# Properties predicted by machine learning

At the ML-r2SCAN+rVV10 level, Ba2La2Bi2P (#147) shows a real part of the relative permittivity at 633 nm of 10.8.
At the ML-r2SCAN level, LaPtCu2 (#157) shows a real part of the relative permittivity at 633 nm of -3.7.
At the ML-r2SCAN level, BaFeCu10 (#47) shows a real part of the relative permittivity at 633 nm of -8.8.
At the ML-r2SCAN level, Y2IrRh (#225) shows a real part of the relative permittivity at 633 nm of -7.1.
According to ML-r2SCAN, Ti3Ni7Si4 (#12) has a real part of the relative permittivity at 633 nm of 0.3.
According to ML-r2SCAN, Sc3SiN (P4/mbm) has a real part of the relative permittivity at 633 nm of 4.2.
At the ML-r2SCAN level, SrCoAl4 (#191) shows a real part of the relative permittivity at 633 nm of 5.2.
At the ML-r2SCAN level, MgZrGa (#194) shows a real part of the relative permittivity at 633 nm of 5.6.
According to ML-r2SCAN+rVV10, Ba6Y6Ag2Bi5P2 (#65) has a real part of the relative permittivity at 633 nm of 8.4.
According to ML-r2SCAN, RuPt2In3 (#123) has a real part of the relative permittivity at 633 nm of -3.3.
At the ML-r2SCAN level, MgZr4Ni5 (#123) shows a real part of the relative permittivity at 633 nm of 0.2.
At the ML-r2SCAN level, CoPtZnGa (#216) shows a real part of the relative permittivity at 633 nm of -6.7.
According to ML-r2SCAN, Ti4InC2Mg (#187) has a real part of the relative permittivity at 633 nm of 2.3.
According to ML-r2SCAN, Rh2ScSi (Fm-3m) has a real part of the relative permittivity at 633 nm of 5.4.
At the ML-r2SCAN level, Al2ZrIn (#225) shows a real part of the relative permittivity at 633 nm of 7.3.
According to ML-r2SCAN, Y4ScAg3Pd2Ru4 (#59) has a real part of the relative permittivity at 633 nm of -2.0.
At the ML-r2SCAN level, ScCa3Zn2 (P6/mmm) shows a real part of the relative permittivity at 633 nm of -7.8.
According to ML-r2SCAN, ZrIr2Sn7 (I4/mmm) has a real part of the relative permittivity at 633 nm of 3.8.
At the ML-r2SCAN level, Mo4C3As (#194) shows a real part of the relative permittivity at 633 nm of 4.3.
According to ML-r2SCAN, SrPd2P2 (I4/mmm) has a real part of the relative permittivity at 633 nm of 1.8.
According to ML-r2SCAN, Al5Zn (P-62m) has a real part of the relative permittivity at 633 nm of -50.9.
At the ML-r2SCAN level, LuRu2Ge2 (#139) shows a real part of the relative permittivity at 633 nm of 4.9.
According to ML-r2SCAN, Sc2Rh4Ga3 (#12) has a real part of the relative permittivity at 633 nm of 1.3.
According to ML-r2SCAN, ScLi2P2 (#139) has a real part of the relative permittivity at 633 nm of 4.9.